Estimates, from a fitted model

ML-estimated Debye temperature [kelvin]
YNiSi2: 476
Nb2Si: 484
SrP12Pt4: 371
cubic Ta3Si (Pm-3n): 283
cubic PdSnLi2 (F-43m): 278
LaSn12Os4 (Im-3): 256
monoclinic GaNb2Se4 (C2/m): 243
GeAs4S7: 211
YB2Pd2: 319
NiSrLuO4: 383
GeAl4Te7: 190
Lu7Te2Ag2: 194
SbTiSe: 330
Li2Nd2Gd7Si10: 335
BiPPd: 221
Ti0.5Zr0.5B1.97: 1041
BrHY: 255
Ga2BaAg2: 194
AgCu4Au: 272
Ag2NiMg2KSb3: 212
monoclinic SnHgCu2Te3S (Cm): 187
Sn2AlC5: 390
Pb1.73Bi0.27Pd: 156
Al1.01Co0.4455Fe0.0495Ni0.495: 538